# Estimates from a network trained on simulations (not calculations)

According to ML-r2SCAN meta-GGA, orthorhombic AuC2Nb4 [Cmcm, No. 63] has an estimated band gap of 0.00 eV.

According to ML-r2SCAN+U, with HSE06's ε∞, orthorhombic CrO3Y has a static dielectric constant of 15.8.

At the ML-r2SCAN with hybrid band edges level, amorphous Tb0.9Ti0.1O1.55 on an InAlAs2 substrate (remark: a learned potential made the glass; this method failed a lab check; 4f levels left out) shows an electron barrier of 1.71 eV.

At the ML-r2SCAN+rVV10 level, amorphous Si51Fe37Ta12 oxide (remark: a learned potential made the glass) shows a formation energy of -2.73 eV/atom.

According to ML-r2SCAN meta-GGA, a-SiO2/(Y,Ce)O_x/a-HfO2 (Y:Ce = 75:25 in the interlayer) (remark: a learned potential made the glass; this method failed a lab check; the HfO2 is largely crystalline) has a threshold shift of -0.442 V.

According to an ML model of the study of adsorption in HSE06+D4 (starting from r2SCAN's structures), the (2-1-12) surface of Sc2Te3 [P-31c] has an adsorption energy of OH by HSE06+D4 of -0.38 eV.

According to ML-r2SCAN with HSE06's shift, non-crystalline AsS (atomic ratio As:S = 19:81) (remark: a learned potential made the glass; this method failed a lab check) has an estimated Tauc gap of 2.27 eV.

At the ML-r2SCAN meta-GGA level, the tetragonal Ag2ScSn(001) surface [P4/mmm, No. 123] shows a work function of 4.26 eV.

At the ML-r2SCAN+rVV10 with HSE06 band edges level, an I-4 Ni3P(110)/Fm-3m CaS(100) Schottky contact (remark: this method failed a lab check) shows an electron barrier of 1.26 eV.

At the ML-HSE06 hybrid DFT level, orthorhombic LaSc2Te4 [Cmcm, No. 63] shows an estimated band gap of 0.00 eV.

At the ML-r2SCAN meta-GGA level, non-crystalline Te–Al–Ti–O–N (30.4 at.% Te, 4.5 at.% Al, 2.6 at.% Ti, 41.9 at.% O and 20.6 at.% N) (remark: a learned potential made the glass) shows an estimated gap with tail states of 1.80 eV.

According to ML-r2SCAN meta-GGA, orthorhombic Lu2O7Zr2 [Pmna, No. 53] has a formation energy of -3.76 eV/atom.